These calculated values have been blurred a little, so none is exact

Calculations on the N_Si-Se_Si complex in silicon-I with approximate HSE06 yield an E_b for (N_Si–Se_Si) (q = 0) from N_Si (q = 0) + Se_Si (q = 0) (isolated defects minus complex) of 2.52 eV. With approximate HSE06, we obtain for the N_O-Cuᵢ complex in monoclinic hafnia (P2₁/c, no. 14) (remark: the host may rearrange around N_O–Cu_i(-2)) an E_b for n-type limit, E_F = E_c (isolated defects minus complex) of 0.16 eV. Calculations on P on Si's site next to Zr on Si's site in α-quartz SiO2 (P3221) with approximate HSE06 (remark: the host may rearrange around P_Si–Zr_Si(-1)) yield an E_b for (P_Si–Zr_Si) (q = -1) from P_Si (q = -1) + Zr_Si (q = 0) (isolated defects minus complex) of 1.43 eV.